Machine-learning estimates, not calculations

With ML-r²SCAN+rVV10, we obtain for a monoclinic Te2O5(100)/orthorhombic SrSi6N8(010) junction a W_sep of 3.4 J m⁻².

Calculations on an orthorhombic CaAg(001)/orthorhombic NiGe(101) junction with ML-r²SCAN+rVV10 yield a W_sep of 2.1 J m⁻².

With ML-r²SCAN+rVV10, we obtain for a tetragonal TiH2(101)/cubic CoAl(110) junction a W_sep of 2.7 J m⁻².

Calculations on a C15 LuIr2(111)/hexagonal C(0001) junction with ML-r²SCAN+rVV10 yield a W_sep of 0.9 J m⁻².

Calculations on a monoclinic Pd7Se2(100)/hexagonal Ti3Se4(10-10) junction with ML-r²SCAN+rVV10 yield a W_sep of 2.1 J m⁻².

Calculations on Fm-3m Au(110) on P63/mmc WSe2(0001) with ML-r²SCAN+rVV10 (remark: this method failed a lab check: work of separation) yield a W_sep of 0.8 J m⁻².

Calculations on an orthorhombic BiInO3(010)/orthorhombic BaZnF4(010) junction with ML-r²SCAN+rVV10 yield a W_sep of 0.8 J m⁻².

Calculations on a C15 YRh2(111)/hexagonal Ni3N(0001) junction with ML-r²SCAN+rVV10 yield a W_sep of 3.9 J m⁻².

With ML-r²SCAN+rVV10, we obtain for a fcc Rh(100)/cubic ZrB12(100) junction a W_sep of 5.5 J m⁻².

Calculations on I41/amd YPO4(100) on P63/mmc MoSe2(0001) with ML-r²SCAN+rVV10 yield a W_sep of 0.4 J m⁻².

Calculations on Fm-3m RbBr(100) on P43212 Y2Ge2O7(001) with ML-r²SCAN+rVV10 yield a W_sep of 0.6 J m⁻².

Calculations on Fm-3m CoSi2(111) on F-43m GaP(111)B with ML-r²SCAN+rVV10 (remark: this method failed a lab check: work of separation) yield a W_sep of 1.8 J m⁻².